Surrogate-model predictions

Task: estimate the ML-HSE06 hybrid DFT result for an interstitial nickel atom neighboring zirconium at the hafnium position in m-hafnium dioxide.
Answer: binding energy (positive if they attract) (Zr_Hf(0) + Ni_i(0) → Zr_Hf–Ni_i(0)) 0.11 eV